Machine-learning estimates, not calculations

Ga on Sc's site next to interstitial Cl in cubic Sc2O3 (space group Ia-3) was studied in ML-predicted HSE06 hybrid DFT, where its binding energy (positive if they attract) (Ga_Sc(0) + Cl_i(0) → Ga_Sc–Cl_i(0)) equals 0.61 eV.
The Cl_N-S_N complex in Si₂N₂O (space group Cmc2₁) was studied in ML-HSE06 hybrid DFT, where its binding energy (positive if they attract) (Cl_N(0) + S_N(+1) → Cl_N–S_N(+1)) equals 0.33 eV.
The Al_Ga-Hf_Ga complex in GaN was studied in ML-estimated HSE06 hybrid DFT, where its binding energy (positive if they attract) (Fermi level at the conduction band's bottom) equals 0.02 eV.
The Cl_O-Hᵢ complex in rutile SnO₂ was studied in ML-predicted HSE06 hybrid DFT, where its binding energy (positive if they attract) (Cl_O(+1) + H_i(+1) → Cl_O–H_i(+2)) equals -0.26 eV.
The V_Al-Niᵢ complex in rhombohedral LaAlO₃ was studied in ML-predicted HSE06 hybrid DFT, where its binding energy (positive if they attract) (Fermi level at mid-gap) equals 2.37 eV.
Within ML-HSE06 hybrid DFT, the Lu_Hf-Nᵢ complex in baddeleyite-type HfO₂ is found to have a binding energy (positive if they attract) (Lu_Hf(-1) + N_i(-3) → Lu_Hf–N_i(-4)) of -0.39 eV.
The O_Si-Ti_Si complex in 4H-SiC was studied in ML-predicted HSE06 hybrid DFT, where its binding energy (positive if they attract) (O_Si(+2) + Ti_Si(0) → O_Si–Ti_Si(+2)) equals 0.42 eV.
Within estimated HSE06 hybrid DFT, the Be_In-Ga_In complex in cubic In₂O₃ is found to have a binding energy (positive if they attract) (Be_In(+1) + Ga_In(0) → Be_In–Ga_In(+1)) of 0.23 eV.
W on Hf's site next to a vacancy of Zr in HfZrO4 (space group Pc) (an ordered alloy) was studied in estimated HSE06 hybrid DFT, where its binding energy (positive if they attract) (W_Hf(+2) + v_Zr(-1) → W_Hf–v_Zr(+1)) equals 0.79 eV.
Within ML-estimated HSE06 hybrid DFT, the P_B-Zr_B complex in hexagonal BN is found to have a binding energy (positive if they attract) (between neutral defects) of 1.3 eV.
The F_O-Ge_Zr complex in zircon-type ZrSiO₄ was studied in estimated HSE06 hybrid DFT, where its binding energy (positive if they attract) (between neutral defects) equals 1.75 eV.
B on Zn's site next to interstitial N in zinc-blende ZnSe (space group F-43m) was studied in ML-estimated HSE06 hybrid DFT, where its binding energy (positive if they attract) (B_Zn(+1) + N_i(+1) → B_Zn–N_i(+2)) equals 0.4 eV.
The Hᵢ-Znᵢ complex in ZnO was studied in estimated HSE06 hybrid DFT, where its binding energy (positive if they attract) (between neutral defects) equals -0.23 eV.
The Hf_Al-Nᵢ complex in α-Al₂O₃ (space group R3̄c) was studied in ML-predicted HSE06 hybrid DFT, where its binding energy (positive if they attract) (Hf_Al(+1) + N_i(-1) → Hf_Al–N_i(0)) equals 1.5 eV.
Within ML-estimated HSE06 hybrid DFT, the F_C-Kᵢ complex in cubic diamond (C) is found to have a binding energy (positive if they attract) (F_C(+2) + K_i(+1) → F_C–K_i(+3)) of -0.38 eV.
The B_Ga-Gaᵢ complex in β-Ga₂O₃ was studied in surrogate HSE06 hybrid DFT, where its binding energy (positive if they attract) (B_Ga(0) + Ga_i(+3) → B_Ga–Ga_i(+3)) equals 1.6 eV.
The Mn_Al-Mn_Al complex in AlN was studied in estimated HSE06 hybrid DFT, where its binding energy (positive if they attract) (between neutral defects) equals 0.52 eV.
The Fᵢ-Nᵢ complex in Si was studied in ML-estimated HSE06 hybrid DFT, where its binding energy (positive if they attract) (between neutral defects) equals 2.43 eV.
The F_As-Si_As complex in CuAu-I ordered In₀.₅Ga₀.₅As (an ordered alloy) was studied in surrogate HSE06 hybrid DFT, where its binding energy (positive if they attract) (between neutral defects) equals 1.06 eV.
Within estimated HSE06 hybrid DFT, the Be_Zr-Na_Zr complex in monoclinic ZrO₂ (space group P2₁/c) is found to have a binding energy (positive if they attract) (between neutral defects) of 2.29 eV.
Within ML-HSE06 hybrid DFT, the Re_Si-Sb_Si complex in β-Si₃N₄ (space group P6₃/m) is found to have a binding energy (positive if they attract) (Re_Si(0) + Sb_Si(-1) → Re_Si–Sb_Si(-1)) of 0.74 eV.
The Si_Ge-Sn_Ge complex in rutile GeO₂ was studied in ML-HSE06 hybrid DFT, where its binding energy (positive if they attract) (Fermi level at mid-gap) equals 0.04 eV.
The Mo_Sn-V_Sn complex in tetragonal SnO was studied in ML-predicted HSE06 hybrid DFT, where its binding energy (positive if they attract) (between neutral defects) equals 2.13 eV.
P on As's site next to a vacancy of As in zinc-blende GaAs (space group F-43m) was studied in ML-HSE06 hybrid DFT, where its binding energy (positive if they attract) (between neutral defects) equals 0.2 eV.
The C_O-Liᵢ complex in cubic Y₂O₃ (space group Ia3̄) was studied in ML-estimated HSE06 hybrid DFT, where its binding energy (positive if they attract) (between neutral defects) equals 2.81 eV.
Sn on Mg's site next to interstitial K in MgO (space group Fm-3m) was studied in ML-estimated HSE06 hybrid DFT, where its binding energy (positive if they attract) (between neutral defects) equals 0.82 eV.
As on La's site next to Hf on La's site in hexagonal La2O3 (space group P-3m1) was studied in estimated HSE06 hybrid DFT, where its binding energy (positive if they attract) (between neutral defects) equals 1.14 eV.
The Be_Ga-Naᵢ complex in GaP was studied in ML-predicted HSE06 hybrid DFT, where its binding energy (positive if they attract) (Be_Ga(-1) + Na_i(+1) → Be_Ga–Na_i(0)) equals 0.49 eV.
The K_In-V_Ga complex in InGaZnO₄ (space group P2/m) (an ordered alloy) was studied in ML-predicted HSE06 hybrid DFT, where its binding energy (positive if they attract) (Fermi level at the valence band's top) equals 2 eV.
Within estimated HSE06 hybrid DFT, Al on W's site next to Ta on W's site in 2H-WSe2 (space group P63/mmc) is found to have a binding energy (positive if they attract) (Al_W(-1) + Ta_W(-1) → Al_W–Ta_W(-2)) of -0.46 eV.
The Ga_P-W_In complex in InP was studied in ML-estimated HSE06 hybrid DFT, where its binding energy (positive if they attract) (Ga_P(0) + W_In(+2) → Ga_P–W_In(+2)) equals 1.4 eV.